Estimated by a model fitted to DFT

Formula	Method	Remark	Work of separation [J/m2]
Fd-3m SrPd2 (100)/I-42d ZnGeP2 (110)	ML-estimated r²SCAN+rVV10	this method failed a lab check: work of separation	2
I41/a BaMoO4 (101)/I41/a SrAu2O4 (112)	ML-estimated r²SCAN+rVV10	-	0.56
Fm-3m YH2 (111)/Imm2 Cu2GeTe3 (101)	ML-estimated r²SCAN+rVV10	-	1.28
Pm-3m LaMg (100)/R-3m Ba3Nb2O8 (01-12)	ML-estimated r²SCAN+rVV10	this method failed a lab check: work of separation	0.96
B-terminated ScB2 (11−21) (aluminium diboride structure)/Zr (0001) interface	ML-estimated r²SCAN+rVV10	this method has passed no lab check, and failed one on pairs that react	4.96
I41/a SrWO4 (101)/I41/a CaWO4 (101)	ML-estimated r²SCAN+rVV10	-	1.35
I4/mmm WSi2 (101)/P6/mmm TaB2 (10-11)	ML-estimated r²SCAN+rVV10	-	3.68
C2/m CuAl (11-2)/Pnma IrSi (010)	ML-estimated r²SCAN+rVV10	-	3.34
Fm-3m LaTe(100) on Pm-3n V3Ge(110)	ML-estimated r²SCAN+rVV10	-	2.08
P4/mmm MnIr (112)/P63/mmc TlInS2 (0001)	ML-estimated r²SCAN+rVV10	this method failed a lab check: work of separation	1.02
I-42d CaGeN2 (110)/Fd-3m C (110)	ML-estimated r²SCAN+rVV10	-	2.39
P4/mcc NbTe4 (110)/F-43m AlP (110)	ML-estimated r²SCAN+rVV10	this method failed a lab check: work of separation	0.62
P4/mbm KAlF4 (001)/P4/mbm RbAlF4 (001)	ML-estimated r²SCAN+rVV10	-	0.73
Cmcm TaB(001) on P42/mnm TiO2(110)	ML-estimated r²SCAN+rVV10	this method failed a lab check: work of separation	2.03
P63/mmc AlTi4N3(0001) on P4/nmm AgLaOS(001)	ML-estimated r²SCAN+rVV10	this method failed a lab check: work of separation	2.56
Pnnm CrB4 (100)/Fm-3m Fe3Si (110)	ML-estimated r²SCAN+rVV10	-	4.63
Pm-3m BaZrO3 (100)/Pm-3m RbAu (100)	ML-estimated r²SCAN+rVV10	-	0.78
I4/mcm Mo2B (211)/Pm-3m TbZn (100)	ML-estimated r²SCAN+rVV10	-	3.64
Fm-3m ErSb (100)/Pm-3n W (110)	ML-estimated r²SCAN+rVV10	-	2.66
La-terminated La2SiO5 (010) (X1 oxyorthosilicate structure)/NiAl (110) interface	ML-estimated r²SCAN+rVV10	this method failed a lab check: a work of adhesion's change between two substrates	1.51
P6/mmm HfB2 (0001)/R-3m SrSn2As2 (0001)	ML-estimated r²SCAN+rVV10	-	1.93
Pm-3m HfRu (110)/R-3m NaRhO2 (10-14)	ML-estimated r²SCAN+rVV10	this method failed a lab check: work of separation	3.09
Cmcm Nb2B3 (111)/Im-3m Mo (110)	ML-estimated r²SCAN+rVV10	-	4.44
Pm-3m MgPd (110)/I-42m Zr3GeO8 (001)	ML-estimated r²SCAN+rVV10	this method failed a lab check: work of separation	1.42